Estimated by a model fitted to DFT

At the estimated r2SCAN+rVV10 level, the cubic LuMg(100)/M-LiTa3O8(010) interface (remark: this method failed a lab check: work of separation) shows a work of separation of 2.5 J/m².

At the estimated r2SCAN+rVV10 level, the ferroelectric orthorhombic HfO2(110)/orthorhombic Ca2Si(001) interface shows a work of separation of 2 J/m².

According to estimated r2SCAN+rVV10, the cubic SrHg(111)/B2 TbMg(111) interface has a work of separation of 2.3 J/m².

At the estimated r2SCAN+rVV10 level, Pm-3m PaIr3(100) on I4/mmm Ca4Sb2O(001) (remark: this method failed a lab check: work of separation) shows a work of separation of 2.2 J/m².

At the estimated r2SCAN+rVV10 level, Immm Na2PtO2(001) on Fm-3m ZrO2(110) shows a work of separation of 1.1 J/m².

According to estimated r2SCAN+rVV10, the cubic TbHg(100)/cubic SrF2(111) interface (remark: this method failed a lab check: work of separation) has a work of separation of 0.7 J/m².

At the estimated r2SCAN+rVV10 level, the tetragonal FePt(001)/tetragonal AgAlS2(110) interface (remark: this method failed a lab check: work of separation) shows a work of separation of 2.2 J/m².

According to estimated r2SCAN+rVV10, the tetragonal LaOBr(001)/defect chalcopyrite ZnAl2Te4(100) interface has a work of separation of 0.2 J/m².